{"formula": "Hf3Ag12Cu", "sg": "P4/mmm", "xc": "ML-r2SCAN", "reflectance (550 nm) [%]": 60}
{"formula": "Ba4P2WO12", "sg": "R-3m", "xc": "ML-r2SCAN+U", "Young's modulus [GPa]": 115}
{"formula": "cubic potassium chloride (110) on a c-BN(100) substrate", "xc": "ML-r2SCAN+rVV10 with HSE06 band edges", "conduction offset (film less substrate) [eV]": -1.5}
{"formula": "BaYAuSe3", "sg": "Cmcm", "xc": "ML-r2SCAN", "elastic constant (C11) [GPa]": 105}
{"formula": "AlCrCo4Ge2", "sg": "P4/mmm", "xc": "ML-r2SCAN", "magnetisation [T]": 0.69}
{"formula": "Mg2Ru2Sn", "sg": "P4/mbm", "xc": "ML-r2SCAN", "Curie Weiss temperature [K]": 186}
{"formula": "Er6Co2Ga", "sg": "Immm", "xc": "ML-r2SCAN", "interband ε2 (0.5 eV)": 55}
{"formula": "CuInPSe4", "sg": "I-4", "xc": "ML-r2SCAN", "largest longitudinal d [pC/N]": 7}
{"formula": "Zr3GeC2", "sg": "P63/mmc", "xc": "ML-r2SCAN", "highest phonon frequency [cm-1]": 631}
{"formula": "NbCuS4", "sg": "P212121", "xc": "ML-HSE06", "density [g/cm³]": 3.8}
{"formula": "Cu16MnMo7O32", "sg": "P1", "xc": "ML-PBEsol+U", "highest polar longitudinal frequency [cm-1]": 900}
{"formula": "CsNaCaSe2", "sg": "C2/m", "xc": "ML-r2SCAN+rVV10 shifted to the HSE06 gap", "efficiency of an ideal solar cell 0.5 μm thick by direct absorption [%]": 1}